# Surrogate-model predictions for possibly hypothetical materials

[ML-r²SCAN+rVV10] Pd3Rb2S4 in Fmmm, temperature: 300 K: phonon thermal conductivity of the isotopically pure crystal = 2.34 W/m·K
[ML-r²SCAN with HSE06 band edges] InMg2AgS4 in I-42m, Ca on the Mg site (remark: further charges may be stable): ε(0/-) − Ev = 3.29 eV
[ML-r2SCAN meta-GGA] PbRb2P4O12 in P4/n: high-frequency relative permittivity = 2.66
[ML-r2SCAN meta-GGA] Zn4SeS3 in R3m: lattice contribution to the thermal conductivity at 300 K (directional average, single isotope per element, r2SCAN + BTE) = 20.4 W/m·K